P213 CoSi(110) on Fd-3m ScNi2(111)
functional: ML-r²SCAN+rVV10
remark: this method failed a lab check
ideal work of separation: 4.1 J/m²

chalcopyrite AgInTe2(001) covered by InSe(0001) [P-6m2]
functional: ML-r²SCAN+rVV10
remark: this method failed a lab check
ideal work of separation: 0.1 J/m²